| crystal | symmetry | system | functional | remark | result |
|---|---|---|---|---|---|
| LiSnAs | P63mc | - | ML-HSE06 hybrid DFT | - | ε∞ 11 |
| BaRb₂P₂O₇ | P1 | - | ML-HSE06 hybrid DFT | - | estimated band gap 6.5 eV |
| C₁₃H₁₀N₄O | P1̄ | - | ML-r²SCAN+rVV10 | - | me* 6 m0 |
| Ga₃Hf/a-HfO₂ interface | - | - | ML-r2SCAN meta-GGA | a learned potential made the glass; this method failed a lab check | effective work function 3.8 eV |
| TiRuRhPt | Pmmm | - | ML-r2SCAN meta-GGA | - | shear modulus G 148 GPa |
| Ni₁₅Mg₃Sb₈As₄ | Cc | - | ML-r2SCAN meta-GGA | - | estimated band gap 0.0 eV |
| (111) SrNF surface | C2/m | from the bulk band edges | ML-r2SCAN meta-GGA | - | E_vac − E_VBM 3.0 eV |
| bcc tungsten | - | dilute Zr solute | ML-r2SCAN meta-GGA | - | solution energy E_sol (elemental solute reference) 0.1 eV |